Machine-learning estimates, not calculations

At the ML-predicted r2SCAN level, migration of the Sr_Sc–V_Sc pair in bixbyite Sc₂O₃ (-4 charge state) shows a migration barrier of 2.6 eV.
According to ML-estimated r2SCAN, Ga hopping between interstitial positions in rutile SnO₂ (+1 charge state) has a migration barrier of 0.55 eV.
According to ML-HSE06, an interstitial Cu atom next to Se substituting for O in MgO [Fm3̄m, no. 225] (remark: shallow levels aren't counted) has a double donor level (2+/+) above E_v of 2.45 eV.
According to ML-predicted HSE06, an interstitial Ni atom next to Re substituting for W in tungstenite (WS₂) [P6₃/mmc, no. 194] has a complex binding energy (Re_W (q = -1) + Niᵢ (q = 0) -> (Re_W-Niᵢ) (q = -1), positive if bound) of 0.17 eV.
At the surrogate HSE06 level, W substituting for In next to Ge substituting for Zn in InGaZnO₄ [P2/m, no. 10] (atomically ordered alloy) shows a complex binding energy (Ge_Zn (q = +2) + W_In (q = +3) -> (Ge_Zn-W_In) (q = +5), positive if bound) of -1.59 eV.
At the ML-HSE06 level, O substituting for As next to N substituting for As in CuAu-I ordered InGaAs₂ (atomically ordered alloy) shows a complex binding energy (neutral pair from neutral constituents, positive if bound) of 0.13 eV.
According to ML-estimated HSE06, B on Al's site next to C on Al's site in wurtzite AlN [P63mc] (remark: shallow levels aren't counted) has a donor level (+/0) above E_v of 3.88 eV.
At the surrogate HSE06 level, an interstitial H atom next to Li substituting for Ga in zinc blende GaAs [F4̄3m, no. 216] shows a complex binding energy (neutral pair from neutral constituents, positive if bound) of 2.37 eV.
According to ML-predicted HSE06, an interstitial F atom next to C substituting for S in 2H-MoS₂ [P6₃/mmc, no. 194] has a complex binding energy (neutral pair from neutral constituents, positive if bound) of 0.65 eV.
At the ML-predicted HSE06 level, a vacancy on the O sublattice next to Re substituting for La in rhombohedral perovskite LaAlO₃ (remark: shallow levels aren't counted) shows a double donor level (2+/+) above E_v of 3.52 eV.
According to surrogate HSE06, Zr substituting for Si next to B substituting for Hf in hafnon (HfSiO₄) (remark: shallow levels aren't counted) has a transition level (3-/4-) above E_v of 7.15 eV.
According to surrogate HSE06, an Y-on-O antisite next to C substituting for O in C-type Y₂O₃ (remark: shallow levels aren't counted) has a transition level (7+/5+) above E_v of 1.42 eV.
At the ML-predicted HSE06 level, an interstitial Fe atom next to Ca substituting for Zn in sphalerite ZnTe shows a complex binding energy (Ca_Zn (q = 0) + Feᵢ (q = +2) -> (Ca_Zn-Feᵢ) (q = +2), positive if bound) of 0.2 eV.
At the estimated HSE06 level, Cl migration by the vacancy mechanism in ZrO2 [P42/nmc] (tetragonal, on O's site, paired with a vacancy of O, charge +1) shows a migration barrier of 2.67 eV.
According to ML-HSE06, Ag on C's site next to Pd on Si's site in 4H-SiC [P63mc] (remark: shallow levels aren't counted) has a triple acceptor level (2-/3-) above E_v of 2.76 eV.
At the ML-estimated HSE06 level, Zn substituting for Ga next to Hf substituting for Ga in wurtzite GaN shows a complex binding energy (neutral pair from neutral constituents, positive if bound) of 3.43 eV.
At the ML-predicted HSE06 level, Re on Ge's site next to interstitial F in diamond-cubic Ge [Fd-3m] shows a complex binding energy (neutral pair from neutral constituents, positive if bound) of 1.4 eV.
At the ML-predicted HSE06 level, an interstitial H atom next to Y substituting for Ge in zinc blende SiGe (atomically ordered alloy) (remark: shallow levels aren't counted) shows a transition level (0/2-) above E_v of 1.01 eV.
At the estimated HSE06 level, Sn substituting for Al next to Ge substituting for Al in theta-Al₂O₃ (remark: shallow levels aren't counted) shows a transition level (2+/0) above E_v of 4.49 eV.
At the estimated HSE06 level, Sn on C's site next to Y on C's site in C [Fd-3m] shows a complex binding energy (neutral pair from neutral constituents, positive if bound) of 1.79 eV.
According to estimated HSE06, an interstitial Li atom next to Mg substituting for Zn in zinc blende ZnS [F4̄3m, no. 216] has a complex binding energy (Mg_Zn (q = 0) + Liᵢ (q = +1) -> (Mg_Zn-Liᵢ) (q = +1), positive if bound) of 0.09 eV.
At the ML-HSE06 level, an interstitial H atom next to I substituting for O in α-quartz SiO₂ shows a complex binding energy (Fermi level at the valence band maximum, positive if bound) of -0.98 eV.
According to ML-predicted HSE06, P substituting for Ga next to Fe substituting for Ga in monoclinic Ga₂O₃ has a complex binding energy (Fe_Ga (q = -1) + P_Ga (q = +2) -> (Fe_Ga-P_Ga) (q = +1), positive if bound) of 1.01 eV.
At the estimated HSE06 level, an interstitial Mn atom next to a vacancy on the In sublattice in zinc blende InP (remark: shallow levels aren't counted) shows a donor level (+/0) above E_v of 0.1 eV.